ML-r²SCAN gives amorphous Si68Sc32 oxynitride with 12% N (remark: a learned potential made the glass) a predicted bandgap with tail states of 3.6 eV.

ML-HSE06 gives amorphous Ge0.44Se0.35Te0.12Si0.05Sb0.04 (remark: a learned potential made the glass) a predicted E_gap (excl. tail states) of 1.6 eV.

ML-r²SCAN predicts that amorphous Ta0.39Si0.31Y0.3Ox (remark: a learned potential made the glass) has a predicted bandgap with tail states of 4.0 eV.

ML-HSE06 gives amorphous lanthanum silicon oxynitride (La0.55Si0.45O0.863N0.575) (remark: a learned potential made the glass) a predicted bandgap with tail states of 3.9 eV.

ML-r²SCAN predicts that amorphous Si0.5Y0.42Mg0.08Ox (remark: a learned potential made the glass) has a predicted bandgap with tail states of 4.6 eV.

ML-r²SCAN predicts that amorphous La0.55Si0.41Ta0.04Ox (remark: a learned potential made the glass) has a predicted bandgap with tail states of 4.4 eV.

ML-r²SCAN predicts that amorphous Te53La34As13 oxide (remark: a learned potential made the glass) has a predicted bandgap with tail states of 2.9 eV.

ML-r²SCAN predicts that amorphous silicon scandium oxynitride (Si0.67Sc0.33O1.598N0.158) (remark: a learned potential made the glass) has a predicted bandgap with tail states of 3.7 eV.